* Zr3Pd4Sb4 [I-42m, No. 121]: ML-DFT (r2SCAN) largest longitudinal piezoelectric voltage constant 2 mV m/N